Estimates for ideal, clean interfaces

- P63/mmc Co(0001) on Pm-3m ScRh3(111): ML-r²SCAN+rVV10 work of separation 4.06 J/m²
- Pm-3m SrTiO3(110) on Pnma Sb2Se3(101): ML-r²SCAN+rVV10 work of separation 0.54 J/m²